ML-r2SCAN+rVV10 gives triclinic ZnCdPAuOF₈ (No. 1) an elastic modulus of 27 GPa.